Values estimated by a neural network

[ML-r2SCAN meta-GGA] Pd2SiP (space group Fm-3m): stiffness coefficient c44 = 34 GPa
[ML-r2SCAN meta-GGA] Tb2Mg2Al15 (space group R-3m): stiffness coefficient c44 = 35 GPa
[ML-r2SCAN meta-GGA] CaAg4In (space group F-43m): stiffness coefficient c44 = 34 GPa
[ML-r2SCAN meta-GGA] La2RhGa2 (space group C2/m): stiffness coefficient c44 = 29 GPa
[ML-r2SCAN+U] Mg2InAsO6 (space group P4mm): stiffness coefficient c44 = 61 GPa
[ML-r2SCAN meta-GGA] Co4Rh4Ga (space group I4/mmm): stiffness coefficient c44 = 125 GPa
[ML-r2SCAN meta-GGA] Ba9Sr3Mg4O16 (space group P-1): stiffness coefficient c44 = 39 GPa
[ML-r2SCAN meta-GGA] Ag2IrO4 (space group C2/m): stiffness coefficient c44 = 38 GPa
[ML-r2SCAN+rVV10] Al2VSe6 (space group P-1): stiffness coefficient c44 = 13 GPa
[ML-r2SCAN+rVV10] AuK2H4F16 (space group P-1): stiffness coefficient c44 = 7 GPa
[ML-r2SCAN meta-GGA] MoHf5 (space group P3m1): stiffness coefficient c44 = 57 GPa
[ML-r2SCAN meta-GGA] TbCu4Sn (space group F-43m): stiffness coefficient c44 = 48 GPa